Machine-learning estimates, not calculations

crystal  functional  remark  work of separation [J/m²]
trinickel silicide (100)/Zr3GeO8 (001) interface  ML-r2SCAN+rVV10  this method failed a lab check: work of separation  2